Estimates for ideal, clean interfaces

[ML-r2SCAN+rVV10] Fm-3m Ni(111) on Pm-3m NbIr3(111): ideal work of separation = 4.8 J/m2
[ML-r2SCAN+rVV10] P63/mmc Ti(10-10) on I4/mmm Sr3Ti2O7(001) (remark: this method failed a lab check: work of separation): ideal work of separation = 2.2 J/m2
[ML-r2SCAN+rVV10] film of body-centered cubic Nb(110) on cubic LuRh2(111): ideal work of separation = 5 J/m2
[ML-r2SCAN+rVV10] P4/mbm Mo3B2(110) on P2/c InNbO4(110) (remark: this method failed a lab check: work of separation): ideal work of separation = 2.4 J/m2
[ML-r2SCAN+rVV10] film of hexagonal Nb3S4(10-10) on CsCl-type VTc(110): ideal work of separation = 2.4 J/m2
[ML-r2SCAN+rVV10] film of cubic Si(111) on tetragonal Tb2O2Te(101): ideal work of separation = 1.5 J/m2
[ML-r2SCAN+rVV10] film of hexagonal NiSb(10-10) on C49 ZrSi2(010): ideal work of separation = 2.1 J/m2
[ML-r2SCAN+rVV10] Pm-3m NdCd(110) on I4/mmm In(110): ideal work of separation = 1.6 J/m2
[ML-r2SCAN+rVV10] I-43d Y2C3(100) on C2/m CoGe(001): ideal work of separation = 3.3 J/m2
[ML-r2SCAN+rVV10] I4/mmm In(001) on Fm-3m CoO(100) (remark: this method failed a lab check: work of separation): ideal work of separation = 0.7 J/m2
[ML-r2SCAN+rVV10] film of CsCl-type TbMg(110) on cubic Cu3Au(111): ideal work of separation = 2.8 J/m2
[ML-r2SCAN+rVV10] R-3m Bi(01-12) on P42/mnm MgF2(100) (remark: this method failed a lab check: work of separation): ideal work of separation = 0.2 J/m2